ML estimates for materials that may not exist (not calculations):

Q: What does ML-r²SCAN give for MoMnGa (I4mm)?
A: The degree of spin polarisation at the Fermi energy is 10 %.

Q: What does ML-r²SCAN give for Fe$_{6}$GeN$_{2}$Zn (P4/mmm, tetragonal)?
A: The degree of spin polarisation at the Fermi energy is -41 %.